Approximate values: calculated results with some random noise added.

Evaluating the lowest energy found relative to the nearest pair (charge -4, 4.37 Å apart) for the Li_Al–Li_Al center in AlN (remark: Li_Al–Li_Al(-4) may not be converged; Li_Al–Li_Al can rearrange into a lower defect) with approximate r²SCAN gives -0.70 eV.
We report the approximate r²SCAN lowest energy found relative to the nearest pair (charge -2, 3.76 Å apart) for B on Si's site next to N on O's site in Si2N2O (Cmc21) as -0.85 eV.
The approximate r²SCAN prediction for the lowest energy found relative to the nearest pair (charge +2, 4.91 Å apart) of Hf on Zr's site next to a vacancy of O in monoclinic ZrO2 (P21/c) is about -0.1 eV.
Note that the approximate r²SCAN lowest energy found relative to the nearest pair (charge -2, 3.64 Å apart) for the C_N–Zn_Al center in AlN is -0.41 eV.
Next is the P_Ge–Si_Ge center in Ge, where approximate r²SCAN puts the lowest energy found relative to the nearest pair (charge +1, 5.68 Å apart) at -0.08 eV.
In this work, the lowest energy found relative to the nearest pair (charge -2, 4.5 Å apart) for the Sn_Ga–v_Ga center in GaN at the approximate r²SCAN level is 0.49 eV.
For the lowest energy found relative to the nearest pair (charge +2, 3.73 Å apart) for the O_N–Si_Ga center in GaN, the approximate r²SCAN value is about -0.43 eV.
